Surrogate-model predictions

With surrogate HSE06, we obtain for a complex of the K_i defect and a vacancy left by a missing C atom at nearest-neighbour separation in 4H-SiC a Fermi-level-dependent binding energy at the conduction band's bottom of 2.63 eV.
Calculations on F on the O site next to a Fe_i interstitial in bixbyite In2O3 with ML-estimated HSE06 yield a binding energy of the complex formed via F_O(+1) + Fe_i(0) → F_O–Fe_i(+1) of 0.14 eV.
Calculations on a complex of a vacancy left by a missing O atom and Sb substituting for Al at nearest-neighbour separation in corundum (Al2O3) with surrogate HSE06 yield a binding energy in the neutral charge state of 2 eV.
Calculations on an extra, interstitial C atom paired with a Cu interstitial in B1 MgO with surrogate HSE06 yield a reaction energy gain for C_i(-1) + Cu_i(+1) → C_i–Cu_i(0) of 1.47 eV.
Calculations on Sn on C's site next to interstitial O in C (Fd-3m) with surrogate HSE06 yield a binding energy at E_F = mid-gap of 0.55 eV.
Calculations on Se in interstitial configuration in charge state 0 in germanium with surrogate r2SCAN yield a hopping barrier for long-range diffusion of 1.24 eV.
With estimated HSE06, we obtain for C in place of one O atom next to a Si vacancy in α-quartz SiO2 (remark: shallow levels aren't counted) a E_C − ε(+2/+1) of 4.26 eV.
Calculations on one N atom in an interstitial position paired with a single Ag atom replacing Ga at nearest-neighbour distance in InGaZnO4 (P2/m) (an ordered alloy) with surrogate HSE06 yield a binding energy (positive if they attract) (Fermi level at the conduction band's bottom) of -0.33 eV.
Calculations on the nearest-neighbour configuration of an extra Na atom between lattice sites and K on the Hf sublattice in monoclinic HfO2 with estimated HSE06 yield a binding energy evaluated at the host's own trapped hole's level of 0.12 eV.
With ML-estimated HSE06, we obtain for the nearest-neighbour configuration of the O monovacancy and one Cr atom in an interstitial position in wurtzite ZnO an equilibrium binding energy at mid-gap of 0.06 eV.
With ML-HSE06, we obtain for the Cd_Ga-Si_N pair in wurtzite GaN (P63mc) a stabilization energy of the pair in Cd_Ga(-1) + Si_N(0) → Cd_Ga–Si_N(-1) of 0.41 eV.
Calculations on Cu interstitial in the 0 charge state in HfZrO4 (Pc) (ordered ferroelectric) with surrogate r2SCAN yield a migration energy of 1.21 eV.
Calculations on zinc replacing a gallium atom paired with interstitial oxygen in beta-Ga2O3 with ML-HSE06 yield a binding energy (positive if they attract) (between neutral defects) of 1.29 eV.
With surrogate HSE06, we obtain for a nearest-neighbor pair of Te in place of one Se atom and an As_Se substitution in bulk 2H-WSe2 (remark: shallow levels aren't counted) a transition level above valence band (0/-1) of 0.23 eV.
With ML-HSE06, we obtain for the -1 state of F on the As site paired with a As vacancy in AlAs (zinc-blende) a migration barrier of 2.71 eV.
With ML-predicted HSE06, we obtain for a single Li interstitial in the first coordination shell of Mg at a site normally held by Zr in zircon, ZrSiO4 a binding energy (attraction positive) for Mg_Zr(0) + Li_i(+1) → Mg_Zr–Li_i(+1) of 0.55 eV.
With ML-HSE06, we obtain for the nearest-neighbour pair of substitutional Ti on the Ga site and the Sb_Ga substitutional defect in zinc-blende GaAs a binding energy (positive if they attract) (Sb_Ga(+2) + Ti_Ga(0) → Sb_Ga–Ti_Ga(+2)) of 0.03 eV.
Calculations on C on La's site next to C on O's site in hexagonal La2O3 with ML-predicted HSE06 (remark: shallow levels aren't counted) yield a transition level above valence band (-5/-7) of 5 eV.
Calculations on substitutional beryllium on the silicon sublattice next to magnesium on the hafnium site in hafnon, HfSiO4 with ML-predicted HSE06 yield a pair binding energy at total charge -1 of 1.08 eV.
With surrogate HSE06, we obtain for interstitial Cr next to interstitial Fe in zinc-blende InP a binding energy in the neutral charge state of 0.46 eV.
With ML-HSE06, we obtain for a nearest-neighbor pair of a Li_i interstitial and P at a Te site in zinc-blende CdTe (F-43m) a complex binding energy, P_Te(-1) + Li_i(+1) → P_Te–Li_i(0) of 0.49 eV.
With ML-predicted HSE06, we obtain for the nearest-neighbour pair of Cu on the Zr sublattice and one Mg atom in place of a host Zr atom in monoclinic ZrO2 (remark: shallow levels aren't counted) a transition level above valence band (-3/-4) of 2.49 eV.
Calculations on a silicon atom at an interstitial site beside substitutional nitrogen on the silicon sublattice in diamond cubic Si with ML-estimated HSE06 (remark: shallow levels aren't counted) yield a location of ε(+1/-1) above the valence band edge of 0.66 eV.